- face-centered cubic Pd(111) covered by cubic CoSi(111): ML-r2SCAN+rVV10 (remark: this method failed a lab check) work of separation 4.27 J m⁻²
- tetragonal CsN3(101) covered by rhombohedral Sb2Te2Se(0001), fit 2: ML-r2SCAN+rVV10 (remark: this method failed a lab check) work of separation 0.19 J m⁻²